Surrogate-model predictions

B2 TiTc(110) on top of orthorhombic CoGe<sub>2</sub>(201) by ML-predicted r2SCAN+rVV10 => work of separation W<sub>sep</sub> 4.07 J m-2
hexagonal WC(10-10) on top of rhombohedral Sb(01-15) by ML-predicted r2SCAN+rVV10 => work of separation W<sub>sep</sub> 1.59 J m-2
tetragonal SnO<sub>2</sub>(110) on top of cubic SrTiO<sub>3</sub>(110) by ML-predicted r2SCAN+rVV10 => work of separation W<sub>sep</sub> 1.18 J m-2
Fddd SrN6(011) on Fd-3m Ge(100) by ML-predicted r2SCAN+rVV10 => work of separation W<sub>sep</sub> 0.37 J m-2
orthorhombic Cu<sub>2</sub>GeTe<sub>3</sub>(101) on top of rhombohedral Y<sub>2</sub>C(0001) by ML-predicted r2SCAN+rVV10 => work of separation W<sub>sep</sub> 2.23 J m-2
bcc Cr(100) on top of rhombohedral GeTe(11-20) by ML-predicted r2SCAN+rVV10 (remark: this method failed a lab check: work of separation) => work of separation W<sub>sep</sub> 2.1 J m-2
P21/m TaSe3(10-2) on P21/m Nb2Se3(10-1) by ML-predicted r2SCAN+rVV10 => work of separation W<sub>sep</sub> 0.39 J m-2
AuCu3-type TmIn<sub>3</sub>(111) on top of tetragonal Sr<sub>2</sub>ZnN<sub>2</sub>(110) by ML-predicted r2SCAN+rVV10 (remark: this method failed a lab check: work of separation) => work of separation W<sub>sep</sub> 1.16 J m-2